Machine-learning estimates, not calculations

When a single Zn atom replacing Si in the first coordination shell of an extra Ni atom between lattice sites in hafnon (HfSiO4) is calculated with surrogate HSE06 (remark: shallow levels aren't counted), the ε(-1/-2) − E_V is 4.56 eV.
When mobile interstitial Mo in the +3 charge state in GeO2 (rutile) is calculated with ML-r2SCAN, the rate-limiting migration barrier is 2.14 eV.
When the Ga_Si-Ti_Si pair in β-Si3N4 is calculated with ML-estimated HSE06 (remark: shallow levels aren't counted), the ε(-1/-2) above the valence band maximum is 4.27 eV.
When Ta replacing a Hf atom beside a Na atom occupying a Hf site in ferroelectric orthorhombic HfO2 is calculated with ML-HSE06, the charge-neutral pair binding energy is 4.15 eV.
We ran ML-estimated HSE06 on Ge on Al's site next to Sn on Al's site in α-Al2O3 and found that its charge-neutral pair binding energy is 1.45 eV.
When Ta on Zr's site next to interstitial Be in monoclinic ZrO2 is calculated with ML-HSE06 (remark: shallow levels aren't counted), the +3/+1 level relative to the VBM is 4.02 eV.
When Ti on the Hf sublattice as a nearest neighbour of substitutional Te on the O site in HfZrO4 (Pc) (an ordered alloy) is calculated with surrogate HSE06, the binding energy (positive if they attract) (between neutral defects) is 0.98 eV.
We ran ML-HSE06 on the nearest-neighbour pair of interstitial H and the Ta-on-B substitution in BN (F-43m) (remark: shallow levels aren't counted) and found that its energy of the +1/0 transition below the conduction band bottom is 1.6 eV.
When a Sc_Al substitution next to a Ni_i interstitial in wurtzite AlN is calculated with estimated HSE06, the binding energy (positive if they attract) (Fermi level at the conduction band's bottom) is 0.61 eV.
We ran surrogate HSE06 on the Ba_Mg-H_i complex in B1 MgO and found that its binding energy at E_F = the valence band's top is -0.21 eV.
When the nearest-neighbour pair of a vacancy left by a missing Si atom and a single Co interstitial in 4H-SiC (P63mc) is calculated with ML-HSE06, the binding energy of the pair in charge state -1 is 4.02 eV.
When interstitially diffusing Ca in charge state +2 in Cu2O (Pn-3m) (cuprite) is calculated with estimated r2SCAN, the rate-limiting migration barrier is 0.55 eV.
We ran ML-HSE06 on Si replacing a Ge atom paired with an extra, interstitial C atom in diamond-cubic Ge and found that its binding energy (positive if they attract) (Si_Ge(0) + C_i(+1) → Si_Ge–C_i(+1)) is 0.39 eV.
When the S_Si-Ni_i complex in silicon is calculated with ML-estimated HSE06, the complex binding energy, S_Si(+1) + Ni_i(0) → S_Si–Ni_i(+1) is 0.2 eV.
We ran ML-estimated HSE06 on one In atom in place of a host Ga atom with the Cu_i defect as its nearest neighbour in wurtzite GaN (remark: shallow levels aren't counted) and found that its ε(+2/+1) − E_V is 0.59 eV.
When W on interstitial sites, q = +2 in Ga2O3 (C2/m) (β-phase) is calculated with ML-predicted r2SCAN, the rate-limiting migration barrier is 1.27 eV.
When F on O's site next to Sr on Be's site in bromellite (BeO) is calculated with estimated HSE06, the binding energy (positive if they attract) (between neutral defects) is 1.65 eV.
When O_int [-2] in MoS2 (P63/mmc) (bulk 2H) is calculated with ML-r2SCAN, the migration barrier is 1.63 eV.
When Al on W's site next to Si on S's site in tungstenite (WS2) (P63/mmc) is calculated with ML-estimated HSE06 (remark: shallow levels aren't counted), the 0/-1 level relative to the VBM is 0.25 eV.
When the 1NN complex of one Cu atom in an interstitial position with interstitial Li in rhombohedral LaAlO3 is calculated with ML-estimated HSE06, the pair binding energy (Cu_i(+3) + Li_i(+1) → Cu_i–Li_i(+4)) is -0.22 eV.
We ran ML-estimated HSE06 on Si on the As sublattice next to Re occupying one Al site in zinc-blende AlAs (F-43m) and found that its binding energy (Fermi level at the valence band's top) is 1.13 eV.
When F on N's site next to Zn on Si's site in orthorhombic Si2N2O is calculated with ML-HSE06, the pair binding energy at total charge +1 is 2.87 eV.
When an Ag_Ga substitution next to a V_As vacancy in zinc-blende GaAs is calculated with estimated HSE06, the fixed-charge binding energy (q = -1) is 1.6 eV.